Ga₂AuZr₂ (space group P4/mbm) was studied in ML-r²SCAN, where its αs (opaque sample) equals 48 %. Mg₃Y₃SbP₅O₉ (space group P3̄1c) was studied in ML-r²SCAN, where its αs (opaque sample) equals 74 %. Within ML-r²SCAN, AlZnNi₃Ca (space group R3m) is found to have an αs (opaque sample) of 34 %. MoTiZr₂C₄ (space group R3m) was studied in ML-r²SCAN, where its αs (opaque sample) equals 49 %. Within ML-r2SCAN+rVV10, Nb₇Se₁₂ (space group C2/m) is found to have an αs (opaque sample) of 57 %. LaPdSn2 (space group Cmcm) was studied in ML-r²SCAN, where its αs (opaque sample) equals 46 %. Pd6BaSb (space group P4/mmm) was studied in ML-r²SCAN, where its αs (opaque sample) equals 44 %. CoCuScGe₂ (space group P4̄) was studied in ML-r²SCAN, where its αs (opaque sample) equals 46 %. Within ML-r²SCAN, ScTaRu (space group I4/mmm) is found to have an αs (opaque sample) of 45 %. Within ML-r²SCAN, AlIr₈ (space group C2/m) is found to have an αs (opaque sample) of 26 %. Sr₂N₃CuSb₄ (space group P4̄m2) was studied in ML-r²SCAN, where its αs (opaque sample) equals 52 %. Bi₆Co₂AlTi₁₈ (space group Amm2) was studied in ML-r2SCAN+rVV10, where its αs (opaque sample) equals 45 %. Sn₅S₄ (space group P2₁/c) was studied in ML-r²SCAN, where its αs (opaque sample) equals 55 %. Within ML-r²SCAN, Sc2Au4AlGe (space group R-3m) is found to have an αs (opaque sample) of 35 %. Within ML-r²SCAN, Al₂SnBa (space group Cmcm) is found to have an αs (opaque sample) of 45 %. Within ML-r²SCAN, Mg2Cu3Sb (space group Cmm2) is found to have an αs (opaque sample) of 37 %. BaRh6B12 (space group R-3m) was studied in ML-r²SCAN, where its αs (opaque sample) equals 49 %. Mg3Pt8Sn (space group R3m) was studied in ML-r²SCAN, where its αs (opaque sample) equals 37 %. Y2AgGa2 (space group C2/m) was studied in ML-r²SCAN, where its αs (opaque sample) equals 45 %. Within ML-r²SCAN, Ni₃BaGe₂ (space group C2/m) is found to have an αs (opaque sample) of 44 %. Sn₃PtCa₄ (space group Pmm2) was studied in ML-r²SCAN, where its αs (opaque sample) equals 53 %. Within ML-r2SCAN+rVV10, Y8AsTe3S3 (space group R-3m) is found to have an αs (opaque sample) of 53 %. Hf₆PdRh₅ (space group Cmmm) was studied in ML-r²SCAN, where its αs (opaque sample) equals 38 %. Within ML-r2SCAN+rVV10, Si₃Ni₆SnBi₁₃ (space group Fm3̄m) is found to have an αs (opaque sample) of 36 %. MgCoGe2 (space group Cmcm) was studied in ML-r²SCAN, where its αs (opaque sample) equals 46 %. Within ML-r²SCAN, Mg15AlZn3In4Pt2 (space group P21/c) is found to have an αs (opaque sample) of 21 %. Within ML-r²SCAN, Ga₂Sr₂Ge₃ (space group Cmcm) is found to have an αs (opaque sample) of 39 %. Within ML-r²SCAN, Ag₁₂Cu₆Ga₂Hf₃Y₃ (space group R3m) is found to have an αs (opaque sample) of 37 %. Within ML-r²SCAN, IrLa₂Si₃ (space group Fmmm) is found to have an αs (opaque sample) of 52 %. Within ML-r²SCAN, Sn₂PtLa (space group R3̄m) is found to have an αs (opaque sample) of 49 %. Within ML-r²SCAN, Au₂NiLa₅ (space group Pbam) is found to have an αs (opaque sample) of 37 %. Within ML-r²SCAN, Y2Zr6AlSi4Rh4 (space group Pmma) is found to have an αs (opaque sample) of 45 %.